Rough figures, taken from calculations and perturbed at random

* θ-Al2O3 (No. 12), hafnium–fluorine defect pair (Hf(Al)–F(O)): approximate HSE complex binding energy (positive means attraction) for F(O)• + Hf(Al)′ → (F(O)-Hf(Al))× 0.46 eV